Machine-learning estimates for materials that may not exist (not calculations):

When the strontium lead osmium oxide Sr2PbOsO6 (space group C2/m) is calculated with ML-r²SCAN, the abs((N_↑ − N_↓)/(N_↑ + N_↓)) at E_F is 27.4 %.
We ran ML-r²SCAN on Mg6MnAl5 intermetallic (space group Immm) and found that its ρ_calc is 2.46 g/cm³.